Estimates from a network trained on simulations for possibly hypothetical materials (not first-principles results).

compound & theory & remark & formation energy [eV/atom] \\
\hline
amorphous S$_{0.62}$Te$_{0.33}$Al$_{0.05}$ & ML-r²SCAN+rVV10 & a learned potential made the glass & 0.02 \\
amorphous W$_{0.28}$Zr$_{0.27}$Ti$_{0.24}$B$_{0.21}$ & ML-r²SCAN & a learned potential made the glass & -0.02 \\
amorphous Ge$_{0.44}$Te$_{0.21}$Sb$_{0.19}$Se$_{0.16}$ & ML-r²SCAN+rVV10 & a learned potential made the glass & 0.04 \\
amorphous Ta$_{0.56}$Zr$_{0.23}$Hf$_{0.21}$O$_{2.28}$ & ML-r²SCAN+rVV10 & a learned potential made the glass & -3.30 \\
amorphous Te$_{0.5}$Se$_{0.23}$In$_{0.16}$Ge$_{0.11}$ & ML-r²SCAN+rVV10 & a learned potential made the glass & -0.16 \\
amorphous Nb87Sn13 oxide & ML-r²SCAN+rVV10 & a learned potential made the glass & -2.72 \\
amorphous Co58Si31B11 & ML-r²SCAN & a learned potential made the glass & -0.17 \\
amorphous Sn69P13Bi10In8 oxide & ML-r²SCAN+rVV10 & a learned potential made the glass & -1.82 \\
amorphous Ni85Mo15 & ML-r²SCAN & a learned potential made the glass & 0.12 \\
amorphous Zr87P13 oxide & ML-r²SCAN+rVV10 & a learned potential made the glass & -3.49 \\
amorphous Te$_{0.62}$Ge$_{0.19}$As$_{0.11}$Sb$_{0.08}$ & ML-r²SCAN+rVV10 & a learned potential made the glass & 0.07 \\
amorphous magnesium oxynitride (N/(N+O) = 0.71) & ML-r²SCAN+rVV10 & a learned potential made the glass & -1.20 \\
amorphous Ge26Ag14Se39Te21 & ML-r²SCAN+rVV10 & a learned potential made the glass & -0.08 \\
amorphous B$_{0.59}$Ba$_{0.41}$O$_{1.3}$ & ML-r²SCAN+rVV10 & a learned potential made the glass & -2.91 \\
amorphous Sn43Nb38Zr19 oxide & ML-r²SCAN+rVV10 & a learned potential made the glass & -2.56 \\
amorphous germanium calcium oxynitride (Ca/(Ge+Ca) = 0.05, N/(N+O) = 0.25) & ML-r²SCAN+rVV10 & a learned potential made the glass & -1.38 \\